1. cubic CoCr₂O₄ (110)/orthorhombic Ta₃N₅ (110) heterostructure: ML-r2SCAN+rVV10 with HSE06 band edges ΔEv (CoCr₂O₄ relative to Ta₃N₅) -0.20 eV